Surrogate-model predictions

The Se_O-V_O complex in wurtzite BeO was studied in ML-HSE06 (remark: shallow levels aren't counted), where its position of the +2/0 level above the VBM equals 4.16 eV.
A complex of manganese replacing a hafnium atom and sulfur on the oxygen site in monoclinic HfO2 in P21/c was studied in estimated HSE06 (remark: shallow levels aren't counted), where its +4/+3 level, VBM-referenced equals 1.4 eV.